Estimated by a model fitted to DFT

The complex formed by a tellurium-for-oxygen substitution and a calcium-for-gallium substitution in monoclinic Ga2O3 was studied in ML-estimated hybrid DFT (HSE06), where its pairing energy for E_F at the CBM (> 0 is attractive) equals 0.06 eV.